At the ML-r2SCAN+rVV10 level, Rh$_{7}$Lu$_{4}$Ge$_{6}$ (Cm) shows an interband ε$_{2}$ at 2 eV of 21.5.

At the ML-r2SCAN level, Pd8AlTe2 (C2/m) shows an interband ε$_{2}$ at 2 eV of 18.2.